# A fitted model's guesses for possibly hypothetical materials

Task: estimate the ML-r2SCAN result for rhombohedral ThMo₆S₈ (R3̄).
Answer: phonon free energy at 298 K 8 meV atom⁻¹

Task: estimate the ML-r2SCAN+rVV10 result for hexagonal Si₂SbTeAs (P6₃mc).
Answer: phonon free energy at 298 K -19 meV atom⁻¹

Task: estimate the ML-r2SCAN result for rhombohedral Ti₂Ni₂BiSb (R3m).
Answer: phonon free energy at 298 K -14 meV atom⁻¹

Task: estimate the ML-r2SCAN result for tetragonal Co₂IrSe₄ (P4₁22).
Answer: phonon free energy at 298 K -17 meV atom⁻¹

Task: estimate the ML-r2SCAN result for orthorhombic MnPd₂O₆ (Pnnm).
Answer: phonon free energy at 298 K 59 meV atom⁻¹

Q: What does ML-r2SCAN+rVV10 give for monoclinic NiPoSe₂ (P2₁/m)?
A: The phonon free energy at 298 K is -45 meV atom⁻¹.

Task: estimate the ML-r2SCAN+U result for monoclinic Ra₃MgHg₂O₉ (C2).
Answer: phonon free energy at 298 K -1 meV atom⁻¹

Q: What does ML-r2SCAN give for ScNiPt (Pnma)?
A: The phonon free energy at 298 K is -25 meV atom⁻¹.